Machine-learning estimates, not calculations

[estimated r²SCAN+rVV10] cubic DyH2(111) on cubic TbHg(111): work of separation = 1.6 J/m²
[estimated r²SCAN+rVV10] I4/mcm Zr2Si(211) on P63/mmc Tm(10-11): work of separation = 2.8 J/m²
[estimated r²SCAN+rVV10] P63/mmc SrAgP(10-10) on P42/mnm MnO2(100): work of separation = 1.3 J/m²
[estimated r²SCAN+rVV10] hexagonal Mg(0001) on cubic NdTe(100): work of separation = 0.8 J/m²
[estimated r²SCAN+rVV10] tetragonal Cu2ZnGeS4(001) on cubic GaP(100): work of separation = 1.9 J/m²
[estimated r²SCAN+rVV10] cubic ScPd3(111) on cubic PtAl(110): work of separation = 3.3 J/m²
[estimated r²SCAN+rVV10] CuZn(110)/Li2O(110) interface (remark: this method failed a lab check: a work of adhesion's change between two substrates): work of separation = 1.1 J/m²
[estimated r²SCAN+rVV10] cubic CoAl(110) on GaSe(0001) [P-6m2] (remark: this method failed a lab check: work of separation): work of separation = 0.5 J/m²
[estimated r²SCAN+rVV10] Ce(001)/WB(110) interface (remark: this method has passed no lab check, and failed one on pairs that react): work of separation = 3.4 J/m²
[estimated r²SCAN+rVV10] cubic Mg2Si(110) on rhombohedral KLaO2(0001): work of separation = 0.3 J/m²
[estimated r²SCAN+rVV10] P213 CoSi(110) on P4/mmm FeNi(100): work of separation = 4.2 J/m²
[estimated r²SCAN+rVV10] tetragonal TaNi2(001) on tetragonal BaAu2O4(101) (remark: this method failed a lab check: work of separation): work of separation = 2.4 J/m²